# Approximate values from a learned model for possibly hypothetical materials (not simulated directly)

We ran ML-r2SCAN+rVV10 shifted to the HSE06 gap on C24H20N2O10 [P1] and found that its refractive index at 589 nm (along c) is 1.80.